Estimates for ideal, clean interfaces

BaAg2(112)/Cu(110) interface / ML-r2SCAN+rVV10 / work of separation: 2.09 J/m²
IrSi(010)/CaCd2Sb2(0001) interface / ML-r2SCAN+rVV10 (remark: this method failed a lab check: work of separation) / work of separation: 1.39 J/m²
β-W(111)/Cs2TeCl6(111) interface / ML-r2SCAN+rVV10 (remark: this method failed a lab check: work of separation) / work of separation: 1.79 J/m²
Fm-3m Ag(110) on Fm-3m Na2S(111) / ML-r2SCAN+rVV10 (remark: this method failed a lab check: work of separation) / work of separation: 0.72 J/m²
KErTe2(10-14)/CdTe(110) interface / ML-r2SCAN+rVV10 / work of separation: 0.46 J/m²
Pt2Ge(10-10)/BaTe2(112) interface / ML-r2SCAN+rVV10 (remark: this method failed a lab check: work of separation) / work of separation: 1.44 J/m²
I4/mmm TiAl3(001) on I4/mmm VNi3(101) / ML-r2SCAN+rVV10 / work of separation: 4.72 J/m²
fcc Co(100)/HfS3(001) interface / ML-r2SCAN+rVV10 (remark: this method failed a lab check: work of separation) / work of separation: 2.26 J/m²
Ba2Nb5O9(001)/cubic C(100) interface / ML-r2SCAN+rVV10 (remark: this method failed a lab check: work of separation) / work of separation: 3.25 J/m²
Pa-3 PdAs2(111) on Pm-3m NiAl(111) / ML-r2SCAN+rVV10 / work of separation: 3.25 J/m²
Au(001)/Zr-terminated SrZrO3(101) stack / ML-r2SCAN+rVV10 (remark: this method failed a lab check: a work of adhesion's change between two substrates) / work of separation: 1.12 J/m²
Im-3m Fe(100) on Cmcm NiB(111) / ML-r2SCAN+rVV10 / work of separation: 4.56 J/m²
Fm-3m Rh(111) on Immm V3B4(110) / ML-r2SCAN+rVV10 / work of separation: 4.98 J/m²
LuRh2(100)/TaN(10-10) [P-6m2] interface / ML-r2SCAN+rVV10 / work of separation: 2.64 J/m²
Fe(110)/Ni3Si(110) interface / ML-r2SCAN+rVV10 / work of separation: 4.56 J/m²
CuAl2(101)/Cd(10-10) interface / ML-r2SCAN+rVV10 / work of separation: 1.54 J/m²
Ir(100)/ZrH2(101) interface / ML-r2SCAN+rVV10 / work of separation: 4.4 J/m²
Ag(111)/SiSe2(100) interface / ML-r2SCAN+rVV10 (remark: this method failed a lab check: work of separation) / work of separation: 0.32 J/m²
Ag(110)/YOF(0001) interface / ML-r2SCAN+rVV10 (remark: this method failed a lab check: work of separation) / work of separation: 0.46 J/m²
PtIn2(111)/Pd2B(010) interface / ML-r2SCAN+rVV10 / work of separation: 2.07 J/m²
NbGa3(001)/Cu2ZnSnS4(001) interface / ML-r2SCAN+rVV10 (remark: this method failed a lab check: work of separation) / work of separation: 2.01 J/m²
YCu5(10-10)/Ge(100) interface / ML-r2SCAN+rVV10 (remark: this method failed a lab check: work of separation) / work of separation: 2.64 J/m²
Rb2SnCl6(110)/Ge(110) interface / ML-r2SCAN+rVV10 / work of separation: 0.77 J/m²
hexagonal C(0001)/Mg2NF(001) interface / ML-r2SCAN+rVV10 (remark: this method failed a lab check: work of separation) / work of separation: 0.42 J/m²